# Output of a DFT surrogate for real and hypothetical materials (not simulated directly)

Calculations on InAs(110) contacted by MoN with ML-r2SCAN with HSE06 band edges (remark: this method failed a lab check) yield an electron injection barrier of -0.5 eV.

Calculations on Cs2Ge2O3Se2 [P-43m] (temperature: 300) with ML-DFT-r2SCAN yield a r2SCAN-BTE orientationally averaged lattice thermal conductivity at 300 K in the isotopically pure limit of 0.4 W/(m·K).

With ML-DFT-r2SCAN, we obtain for Au2Be2TiZr3 [#107] a plasma energy ħω_p of 3.1 eV.

Calculations on an AgTaO3/PbTiO3 heterostructure, strained to CaTi0.75Ge0.25O3 (001) with an ML model of a dielectric-dependent hybrid with spin–orbit coupling (remark: this method failed a lab check) yield a conduction band offset ΔEc (positive if lower in the first layer) of -0.3 eV.

With ML-DFT-r2SCAN, we obtain for the (010) surface of Be2SiC2 [Ibca] an ionization potential of 4.3 eV.

Calculations on the WVSi2(100) surface [#11] with ML-r2SCAN+rVV10 yield a specific surface energy of 2.4 J/m^2.

Calculations on the GaY4N3(10-12) surface [#194] with ML-r2SCAN+rVV10 yield a WF of 2.8 eV.

Calculations on P vacancy in In8Al24SbP31 [R3m] with ML-DD-RSH-CAM (remark: further charges may be stable) yield an acceptor ionization energy (-/0) of 1.5 eV.

Calculations on the (10-10) surface of KY2CuO4 [P-3m1] with an ML model of the study of adsorption in HSE06+D4 (starting from r2SCAN's structures) yield a NH3 adsorption energy (HSE06+D4) of -0.9 eV.

With ML-DFT-r2SCAN, we obtain for AlLaSrGeO6 [#216] an electron effective mass of 0.4 m_0.

Calculations on W16Sr7SbO48 [#1] with ML-r2SCAN+U yield a mh of 10 m_0.

With ML-DFT-r2SCAN, we obtain for the MoNb6TiC8(111) surface [#225] a specific surface energy of 3.1 J/m^2.

With ML-r2SCAN+rVV10 with HSE06 band edges, we obtain for a cubic YPt3(111)/cubic Ge(100) stack (remark: this method failed a lab check) an electron injection barrier of 0.6 eV.

With ML-HSE06 with spin–orbit coupling, we obtain for an InAs/Al0.25Ga0.75As0.3125Sb0.6875 heterostructure, strained to InP (001) (remark: this method failed a lab check) a conduction band offset ΔEc (positive if lower in the first layer) of 1.0 eV.

With ML-DFT-r2SCAN, we obtain for YNaGeO4 [#62] (temperature: 300 K) an isotopically pure lattice thermal conductivity of 5 W/(m·K).

Calculations on YRh2 on InGaAs2(001) with ML-r2SCAN with HSE06 band edges (remark: this method failed a lab check) yield an electron injection barrier of -0.3 eV.